Estimates, from a fitted model

ML-estimated total thermal conductivity [W/(m K)]
H₂Na₄O₅SnSr | 1.9
O₄TeTl₂ | 1.1
Al₂Li₂Se₈SrY₂ | 1.0
vanadium nickel antimonide (VNiSb) | 5.1
B₃HMn₂O₈ | 4.9
CaGe₂MnN₆ | 6.7
europium tantalum indium oxide (Eu₂TaInO₆) | 2.9
samarium aluminum oxide (Sm₃AlO₆) | 2.8
nickel tin oxide (Ni₂SnO₄) | 11
Ag₄Cs₆Hg₉S₂Te₁₂ | 0.24
MgBiS | 2.4
LaAgTe2 | 0.9
Ag₀.₂₈₂Bi₀.₀₁₈Cu₀.₆₈InTe₂ | 1.6
BaP0.4Ta0.6S3 | 0.68
Cd₄SbSeTe₉Tl₉ | 0.31
cadmium thallium copper oxide (CdTl₆Cu₃O₆) | 1.0
BTePd3 | 17
GeO₅Rh₂ | 9
Cu3Ga2Te6 | 6.7
titanium zirconium boride (Ti₀.₆Zr₀.₄B₂) | 100
KSbTe₂ | 0.80
As₃K₁₃S₁₂Se₂ | 0.79
gadolinium technetium oxide (Gd₃TcO₈) | 1.9
Sb₀.₁As₀.₉ | 1.8